Output of a DFT surrogate for real and hypothetical materials (not calculations).

We ran ML-r²SCAN on Mn3Zn22Co3Rh6 in P-3m1 (remark: without LO-TO splitting) and found that its highest phonon wavenumber at q = 0 (without LO–TO splitting) is 269 cm⁻¹.
We ran ML-r²SCAN on the (010) surface of Y6CuAu5 in Cmmm and found that its adsorption energy E_ads of H at the r2SCAN level is -0.6 eV.
We ran ML-r2SCAN+rVV10 on BaLaAlS4 in P21/m and found that its average electron effective mass is 0.7 m_0.
When La4IrPdN2 in Imma is calculated with ML-r2SCAN+rVV10, the unscreened plasma frequency is 2.8 eV.
When the gallium antimonide/Zn0.125Mg0.875S0.875Se0.125 heterojunction, pseudomorphic on GaAs(001) is calculated with ML-HSE06 with spin–orbit coupling (remark: this method failed a lab check), the barrier height for electrons going from GaSb to Zn0.125Mg0.875S0.875Se0.125 is 0.3 eV.
We ran ML-r²SCAN on the neutral Pd vacancy (VPd) in TaPd5Al in P4/mmm (Pd-rich) and found that its formation enthalpy is 2.0 eV.
When a LaRu2 contact on germanium(111) is calculated with ML-r2SCAN with HSE06 band edges (remark: this method failed a lab check), the n-type Schottky barrier is 0.5 eV.
We ran ML-r²SCAN on the CaCu2GeO4 (10-12) surface in P3121 and found that its surface energy γ is 0.9 J/m².
When an Y5Ge3 contact on O-terminated diamond(100) is calculated with ML-r²SCAN, the interfacial energy σ is -5.5 J/m².
We ran ML-r2SCAN+U on Na2Li3CoO4 in Pnnm and found that its hole effective mass is 13 m_0.
We ran an ML model of the study of adsorption in HSE06+D4 (starting from r2SCAN's structures) on the C8H6O5Zn (100) surface in Pca21 and found that its adsorption energy E_ads of CO calculated using HSE06 with the D4 dispersion correction is -0.4 eV.
When amorphous Mo62Al28Ni10 is calculated with ML-r²SCAN (remark: a learned potential made the glass), the mass density (ρ) is 8.0 g/cc.
When the AlGaAs (Al content 75%)/SiGe (Ge content 43.75%) heterojunction, pseudomorphic on AlAs(001) is calculated with ML-HSE06 with spin–orbit coupling (remark: this method failed a lab check), the barrier height for holes going from Al0.75Ga0.25As to Si0.5625Ge0.4375 is -0.6 eV.
We ran ML-r2SCAN+rVV10 with HSE06 band edges on a cubic LaPb3(110)/orthorhombic barium hydride (100) Schottky contact (remark: this method failed a lab check) and found that its n-type Schottky barrier is 1.3 eV.
We ran ML-HSE06 with spin–orbit coupling on the SiGe (Ge content 87.5%)/SiSn (Sn content 3.125%) heterojunction, pseudomorphic on Si0.5Ge0.5(001) (remark: this method failed a lab check) and found that its barrier height for electrons going from Si0.125Ge0.875 to Si0.96875Sn0.03125 is -0.6 eV.
We ran ML-r²SCAN on K4SrGa12H2O20 in C2 and found that its hole effective mass is 9 m_0.
When K2NaTcO4 in I-4 is calculated with ML-r²SCAN, the clamped-ion dielectric permittivity ε(∞) is 3.1.
We ran ML-r2SCAN+rVV10 with HSE06 band edges on calcium(111) in contact with disilicon dinitride oxide (110) and found that its n-type Schottky barrier is 3.0 eV.
We ran ML-r2SCAN+rVV10 on (B3La4H16)(BF4) in Pc and found that its bulk elastic modulus is 52 GPa.
We ran ML-r2SCAN+rVV10 on Cs3GeSe3 in C2/c and found that its bulk elastic modulus is 18 GPa.
When a dilute Cr solute in Al in P63/mmc is calculated with ML-r²SCAN, the heat of solution with respect to the pure elemental solute is -0.2 eV.
We ran ML-r2SCAN on a learned potential's paths on N vacancy diffusion in C15H11Cl2NOS in P-1 (ion charge: 1, path: the easiest) and found that its migration energy is 1.2 eV.
We ran ML-r²SCAN on a largely disordered Ca3Ba gate electrode on a-Al2O3, with 2 interfacial O atoms per nm² (remark: a learned potential made the glass) and found that its ideal work of separation with unrelaxed surfaces is 2.9 J/m².
We ran ML-r2SCAN+rVV10 on Al2SbSe4 in P4/nnc and found that its hole effective mass is 1.9 m_0.